NbTa3Na2K2O12 (space group Pm), (10-1) surface plane / ML-DFT-PBEsol / surface energy: 1.05 J/m2
AlP (space group P63mc), (11-20) surface plane / ML-DFT-r2SCAN / surface energy: 0.92 J/m2
Cd8Pt (space group I4/mmm), (411) surface plane / ML-DFT-r2SCAN / surface energy: 0.60 J/m2
Hg2Mg2Ba5As6 (space group C222), (001) surface plane / ML-DFT-r2SCAN / surface energy: 0.57 J/m2